Estimates, from a fitted model

# room-temperature ML-estimated elastic stiffness constant C33 for NaC3
value = '73 GPa'